KIBrF (I-43m) was studied in ML-r2SCAN + spin-orbit coupling, where its spin-splitting parameter α of the conduction band equals 0.0571 eV Å.
BaRaNaLiAs6 (P21/c) was studied in ML-r2SCAN + spin-orbit coupling, where its spin-splitting parameter α of the conduction band equals 0.0000 eV Å.
barium lanthanum indium sulfide (Ba2LaInS5) (Cmc21) was studied in ML-r2SCAN + spin-orbit coupling, where its spin-splitting parameter α of the conduction band equals 0.0999 eV Å.
cesium sodium yttrium fluoride (Cs2NaYF6) (Fm-3m) was studied in ML-r2SCAN + spin-orbit coupling, where its spin-splitting parameter α of the conduction band equals 0.0000 eV Å.